Rough figures, taken from calculations and perturbed at random

According to approximate HSE06, W on Hf's site next to a vacancy of O in HfZrO4 (space group Pc) (an ordered alloy) (remark: some electrons of W_Hf–v_O(-3) may be the host's own) has a thermodynamic -2/-3 level above the valence band of 5.29 eV.
At the approximate HSE06 level, Y at a Ca site next to a F_i interstitial in cubic CaF2 shows a transition level for +1/0 relative to the VBM of 1.42 eV.
According to approximate HSE06, a vacancy of O next to interstitial H in sinoite (Si2N2O) (remark: the atom fills the vacancy) has a neutral complex dissociation energy of 1.16 eV.
At the approximate HSE06 level, a nearest-neighbor pair of a Fe_i interstitial and Al in place of one Si atom in silicon shows a +1/0 level relative to the VBM of -0.23 eV.
According to approximate HSE06, the first-neighbour pair formed by Al occupying one Ga site and Li at a site normally held by Ga in wurtzite GaN has a binding energy associated with Al_Ga(0) + Li_Ga(0) → Al_Ga–Li_Ga(0) of -0.03 eV.
At the approximate HSE06 level, a single Ge vacancy as a nearest neighbour of Si on the Ge sublattice in diamond-cubic Ge (space group Fd-3m) shows a 0/-1 level, VBM-referenced of -0.07 eV.
According to approximate HSE06, one Si atom in place of a host Hf atom next to the O vacancy in monoclinic HfO2 (space group P21/c) (remark: some electrons of Si_Hf–v_O(-4) may be the host's own; some electrons of Si_Hf(-2) may be the host's own) has a binding energy (positive if they attract) (Si_Hf(-2) + v_O(-2) → Si_Hf–v_O(-4)) of 0.71 eV.
At the approximate HSE06 level, a single Ti atom replacing Si directly beside substitutional Cl on the C site in 4H-SiC (space group P63mc) shows a binding energy (positive if they attract) (Cl_C(+3) + Ti_Si(0) → Cl_C–Ti_Si(+3)) of 1.58 eV.
At the approximate r2SCAN level, interstitial Mn in charge state +3 in InGaZnO4 (ordered crystalline, unpaired electrons: 4) (remark: In r2SCAN a form with the displaced host atom further from the guest, or the host further rearranged, lies up to 0.1 eV below the lowest compact form) shows a migration energy (along [0 1 0]) of 1.11 eV.
According to approximate HSE06, Sn at a site normally held by Si paired with Zr occupying one Si site at nearest-neighbour distance in α-quartz SiO2 (remark: the host may rearrange around Sn_Si–Zr_Si(-1)) has a ε(0/-1) above the valence band maximum of 5.89 eV.
According to approximate HSE06, Zr on Al's site next to interstitial H in alpha-Al2O3 has a binding energy with pair and constituents neutral of 3.05 eV.
According to approximate HSE06, an O vacancy beside substitutional Nb on the Zr sublattice in monoclinic ZrO2 has a reaction energy gain for Nb_Zr(-1) + v_O(-1) → Nb_Zr–v_O(-2) of 0.4 eV.
At the approximate HSE06 level, a complex of substitutional Mg on the Ti sublattice and an Y atom occupying a Ti site in anatase TiO2 (remark: the host may rearrange around Mg_Ti–Y_Ti(0)) shows a binding energy (positive if they attract) (between neutral defects) of 0.95 eV.
At the approximate HSE06 level, the nearest-neighbour pair of the Ga-on-As substitution and C at a site normally held by As in zinc-blende GaAs shows a binding energy (positive if they attract) (C_As(-1) + Ga_As(+1) → C_As–Ga_As(0)) of 0.24 eV.
According to approximate r2SCAN, interstitially diffusing Al carrying total charge +1 in zinc-blende InP has a migration barrier (in all three dimensions) of 1.23 eV.
At the approximate HSE06 level, the H interstitial directly beside Be occupying one C site in diamond (C) shows a binding energy (positive if they attract) (between neutral defects) of 4.01 eV.
According to approximate HSE06, interstitial H next to interstitial H in w-AlN has a pair binding energy at total charge 0 of 1.96 eV.
According to approximate HSE06, a vacant O site beside Be in place of one Ga atom in β-Ga2O3 has a thermodynamic charge transition level (+1/-1) from the valence band of 3.62 eV.
According to approximate r2SCAN, Ge_i^0 in WS2 (space group P63/mmc) (bulk 2H) (remark: r2SCAN's barrier changed by -0.12 eV from the smaller supercell to the larger, so it may not be converged in the cell's size) has an energy barrier for diffusion (excluding formation) (within the (0 0 1) plane) of 0.28 eV.
According to approximate HSE06, the Si_In-V_In complex in bixbyite In2O3 (remark: the host may rearrange around Si_In–v_In(+1)) has an energy gain upon Si_In(+1) + v_In(0) → Si_In–v_In(+1) of 1.45 eV.
At the approximate HSE06 level, He(i), q = 0 in bixbyite Sc2O3 shows a long-range migration barrier (in all three dimensions) of 0.76 eV.
According to approximate HSE06, the Hf_Y-H_i complex in bixbyite Y2O3 has a neutral binding energy of 3.68 eV.
According to approximate r2SCAN, Sb interstitial carrying total charge +1 in CdTe (space group F-43m) (zinc-blende) (remark: The search reached its limit of time before it had tried every likely hop, so a lower path is likelier than usual) has a migration barrier (in all three dimensions) of 0.52 eV.
According to approximate r2SCAN, F on interstitial sites in Ti (hcp) has a long-range migration barrier (in all three dimensions) of 1.53 eV.
At the approximate HSE06 level, a nearest-neighbor pair of a H interstitial and Y in place of one Ge atom in quartz-type GeO2 (remark: the host may rearrange around Y_Ge–H_i(+2)) shows a +2/+1 thermodynamic level (from VBM) of 0.83 eV.
According to approximate HSE06, a phosphorus atom occupying a silicon site next to a vacant oxygen site in hafnon, HfSiO4 has a binding energy of the -3 complex of 1.84 eV.
At the approximate HSE06 level, the Ga-on-Zn substitution immediately neighbouring a single O vacancy in wurtzite ZnO (space group P63mc) shows an association energy for Ga_Zn(+1) + v_O(+2) → Ga_Zn–v_O(+3) of -1.23 eV.
At the approximate HSE06 level, the Sn_Ge-F_i pair in zinc-blende SiGe (space group F-43m) (an ordered alloy) (remark: Sn_Ge(0) can rearrange into a lower defect; F_i can rearrange into a lower defect) shows a complex binding energy with E_F at the conduction band's bottom of -0.05 eV.
At the approximate r2SCAN level, migration of interstitial S in WSe2 (space group P63/mmc) (bulk 2H, charge 0) shows a hopping barrier for long-range diffusion (within the (0 0 1) plane) of 1.16 eV.
At the approximate r2SCAN level, gold hopping via vacancies in NiSi (space group Pnma) (orthorhombic, on Ni's site, paired with a vacancy of Ni) shows a kinetic barrier to long-range diffusion (along [0 1 0]) of 2.26 eV.